Estimated by a model fitted to DFT

Within surrogate r²SCAN+rVV10, ZnFe<sub>2</sub>O<sub>4</sub>(100) on an AgGaSe<sub>2</sub>(101) substrate is found to have an interface separation energy of 1.05 J/m².

HoAuSn(110) on a KMgH<sub>3</sub>(110) substrate was studied in surrogate r²SCAN+rVV10, where its interface separation energy equals 1.37 J/m².

Within surrogate r²SCAN+rVV10, TbMg(110) on a K(110) substrate is found to have an interface separation energy of 0.57 J/m².

Within surrogate r²SCAN+rVV10, Hf<sub>2</sub>Te(001) on a LaMg<sub>3</sub>(100) substrate is found to have an interface separation energy of 1.31 J/m².

Within surrogate r²SCAN+rVV10, Zn(0001) bonded to LaInO<sub>3</sub>(010) (remark: this method failed a lab check: a work of adhesion's change between two substrates) is found to have a work of interfacial separation per unit area of 1.75 J/m².

Within surrogate r²SCAN+rVV10, CrB<sub>4</sub>(101) on a BaSrTi<sub>2</sub>O<sub>6</sub>(110) [perovskite (100)] substrate (remark: this method failed a lab check: work of separation) is found to have an interface separation energy of 1.88 J/m².

Fm-3m Pd(100) on Pbcn W2C(101) was studied in surrogate r²SCAN+rVV10, where its interface separation energy equals 4.57 J/m².

Within surrogate r²SCAN+rVV10, P63/mmc Ti(10-11) on Pm-3m CoAl(100) is found to have an interface separation energy of 6.65 J/m².

Within surrogate r²SCAN+rVV10, CoGa(110) on a SnO<sub>2</sub>(100) substrate (remark: this method failed a lab check: work of separation) is found to have an interface separation energy of 1.32 J/m².

Pd<sub>3</sub>Te<sub>2</sub>(110) on a Fe(100) substrate was studied in surrogate r²SCAN+rVV10, where its interface separation energy equals 2.7 J/m².

Within surrogate r²SCAN+rVV10, Mg(0001) on a LiTl(110) substrate is found to have an interface separation energy of 1.21 J/m².

Si(110) on a Mg<sub>2</sub>Sn(110) substrate was studied in surrogate r²SCAN+rVV10, where its interface separation energy equals 1.52 J/m².

Within surrogate r²SCAN+rVV10, Pt<sub>2</sub>Si(101) on a ScNi<sub>2</sub>(100) substrate is found to have an interface separation energy of 3.94 J/m².

Within surrogate r²SCAN+rVV10, Cu<sub>2</sub>ZnSnS<sub>4</sub>(001) on a SrZnF<sub>4</sub>(001) substrate is found to have an interface separation energy of 0.78 J/m².

Ta<sub>3</sub>N<sub>5</sub>(001) on a GeF<sub>2</sub>(100) substrate was studied in surrogate r²SCAN+rVV10, where its interface separation energy equals 1.41 J/m².

Within surrogate r²SCAN+rVV10, TiGe<sub>2</sub>(111) on a PtCoO<sub>2</sub>(11-20) substrate is found to have an interface separation energy of 2.55 J/m².

Y(0001) bonded to VC(110) was studied in surrogate r²SCAN+rVV10 (remark: this method has passed no lab check, and failed one on pairs that react), where its work of interfacial separation per unit area equals 4.43 J/m².

Sn(110) on a LuIr<sub>2</sub>(110) substrate was studied in surrogate r²SCAN+rVV10, where its interface separation energy equals 3.27 J/m².

Within surrogate r²SCAN+rVV10, LuMg(110) on a MnTe(10-12) substrate (remark: this method failed a lab check: work of separation) is found to have an interface separation energy of 1.6 J/m².

Within surrogate r²SCAN+rVV10, I4/mmm La2BiO2(101) on P4/mbm YB4(100) is found to have an interface separation energy of 2.18 J/m².

I4/mcm Ni2B(110) on P4/mbm YB4(100) was studied in surrogate r²SCAN+rVV10, where its interface separation energy equals 3.64 J/m².

Within surrogate r²SCAN+rVV10, F-43m InAs(110) on I4/mmm Dy2O2Te(103) is found to have an interface separation energy of 0.55 J/m².

Pnma CoB(210) on I4mm Pb2ZrTiO6(110) [perovskite (100)] was studied in surrogate r²SCAN+rVV10 (remark: this method failed a lab check: work of separation), where its interface separation energy equals 1.45 J/m².

Within surrogate r²SCAN+rVV10, Pm-3m LiTl(111) on Fm-3m Rh(111) is found to have an interface separation energy of 2.66 J/m².